Task: estimate the ML-r2SCAN+rVV10 result for Sb<sub>33</sub>Te<sub>31</sub>Nb<sub>26</sub>Ge<sub>10</sub> glass (remark: a learned potential made the glass).
Answer: formation energy -0.1 eV/atom